Machine-learning estimates, not calculations

Within ML-estimated HSE06, a nearest-neighbor pair of a Sc_C substitution and substitutional P on the C sublattice in 4H-SiC (remark: shallow levels aren't counted) is found to have a transition level above valence band (+3/+2) of 0.2 eV. Within ML-predicted HSE06, the Sc_Hf substitutional defect immediately neighbouring an extra K atom between lattice sites in polar orthorhombic HfO2 is found to have a binding energy of the pair in charge state -2 of 0.19 eV. Within ML-estimated HSE06, Si on La's site next to interstitial Cl in rhombohedral LaAlO3 (space group R-3c) is found to have an association energy for Si_La(+1) + Cl_i(-1) → Si_La–Cl_i(0) of 1.59 eV.